Estimated by a model fitted to DFT

When a defect pair of hafnium-site copper and a nitrogen interstitial (Cu(Hf)–Nᵢ) in ferroelectric orthorhombic HfO₂ is calculated with ML-DFT-HSE06 (remark: shallow levels aren't counted), the transition level ε(0/-) measured from the VBM is 2.46 eV.

We ran ML-estimated DFT-HSE06 on C on O's site next to interstitial Fe in α-Al2O3 in R-3c (remark: shallow levels aren't counted) and found that its transition level ε(5+/4+) measured from the VBM is 0.88 eV.

When a defect pair of silicon-site calcium and silicon-site copper (Ca(Si)–Cu(Si)) in alpha-quartz SiO₂ in P3₂21, No. 154 is calculated with ML-predicted DFT-HSE06 (remark: shallow levels aren't counted), the transition level ε(4-/5-) measured from the VBM is 5.94 eV.

We ran ML-DFT-HSE06 on a defect pair of carbon-site chlorine and a nitrogen interstitial (Cl(C)–Nᵢ) in 4H-SiC in P6₃mc, No. 186 (remark: shallow levels aren't counted) and found that its transition level ε(0/-) measured from the VBM is 2.93 eV.

We ran ML-DFT-HSE06 on a defect pair of gallium-site silver and an oxygen interstitial (Ag(Ga)–Oᵢ) in wurtzite GaN in P6₃mc, No. 186 and found that its binding energy (energy released on pairing) for Ag(Ga)[-] + Oᵢ[0] ⇌ (Ag(Ga)-Oᵢ)[-] is 0.62 eV.

When Li on Al's site next to a vacancy of Al in wurtzite AlN in P63mc is calculated with ML-DFT-HSE06 (remark: shallow levels aren't counted), the transition level ε(0/-) measured from the VBM is 1.67 eV.

When a defect pair of zirconium-site magnesium and zirconium-site tin (Mg(Zr)–Sn(Zr)) in monoclinic ZrO₂ is calculated with ML-predicted DFT-HSE06, the binding energy (energy released on pairing) for Mg(Zr)[2-] + Sn(Zr)[0] ⇌ (Mg(Zr)-Sn(Zr))[2-] is 0.12 eV.

We ran ML-DFT-HSE06 on a defect pair of oxygen-site bromine and a vacancy on the oxygen sublattice (Br(O)–V(O)) in zincite (ZnO) (remark: shallow levels aren't counted) and found that its transition level ε(3+/+) measured from the VBM is 1.17 eV.

When a defect pair of oxygen-site arsenic and gallium-site magnesium (As(O)–Mg(Ga)) in beta-Ga₂O₃ is calculated with ML-predicted DFT-HSE06 (remark: shallow levels aren't counted), the transition level ε(2+/0) measured from the VBM is 2.29 eV.

We ran ML-DFT-HSE06 on a defect pair of boron-site beryllium and nitrogen-site selenium (Be(B)–Se(N)) in zinc blende BN and found that its binding energy (energy released on pairing) for Be(B)[-] + Se(N)[+] ⇌ (Be(B)-Se(N))[0] is 0.97 eV.

We ran estimated DFT-HSE06 on a defect pair of lanthanum-site magnesium and a lithium interstitial (Mg(La)–Liᵢ) in hexagonal La₂O₃ (remark: shallow levels aren't counted) and found that its transition level ε(-/2-) measured from the VBM is 5.28 eV.

We ran estimated DFT-HSE06 on a defect pair of a vacancy on the titanium sublattice and an oxygen interstitial (V(Ti)–Oᵢ) in anatase (TiO₂) (remark: shallow levels aren't counted) and found that its transition level ε(+/0) measured from the VBM is 1.31 eV.

We ran ML-DFT-HSE06 on a defect pair of phosphorus-site oxygen and indium-site tantalum (O(P)–Ta(In)) in zinc blende InP (remark: shallow levels aren't counted) and found that its transition level ε(2+/+) measured from the VBM is 0.48 eV.

We ran surrogate DFT-HSE06 on a defect pair of substitutional rhenium and an iron interstitial (Re(Ge)–Feᵢ) in alpha-Ge and found that its binding energy (energy released on pairing) for neutral pair from neutral constituents is 0.6 eV.